Approximate values: calculated results with some random noise added.

Using approximate r2SCAN, we find that the metastable (+2/+1) defect level above the top of the valence band for the C-Zr pair (C_O–Zr_In) in bixbyite diindium trioxide (Ia3̄) (remark: C_O–Zr_In(+2) has rearranged away from the named sites) is 1.65 eV.
Here the metastable (−1/−2) defect level above the top of the valence band for the N-N pair (N_O–N_O) in zircon-type ZrSiO₄ is given by approximate HSE06 as about 2.50 eV.
Checked the approximate r2SCAN metastable (0/−1) defect level above the top of the valence band for La on Hf's site next to interstitial H in HfO2 (Pca21) and got 4.42 eV.
With approximate HSE06, the metastable (−2/−3) defect level above the top of the valence band for the In-vacancy pair (In_Sn–v_Sn) in alpha-tin(II) oxide is 0.01 eV.
